Crystal; Space group; Theory; Remark; Result
melt-quenched amorphous Sb16Te21Se63 (at.%); -; an ML model of a learned potential; -; volumetric mass density 5.03 g/cc
amorphous Ca43Zr30Y27 oxide; -; ML-r2SCAN+rVV10; a learned potential made the glass; Young's modulus 99 GPa
Hg0.25Zn0.5625Cd0.1875S0.5625Se0.25Te0.1875/Al0.9375Ga0.0625As on GaAs(001); -; ML-HSE06 with spin–orbit coupling; this method failed a lab check; valence band discontinuity ΔE_v (positive if higher in Hg0.25Zn0.5625Cd0.1875S0.5625Se0.25Te0.1875) -0.11 eV
PtAl2 (platinum dialuminide); P-3m1, #164; ML-OFR2; -; E_form -0.85 eV/atom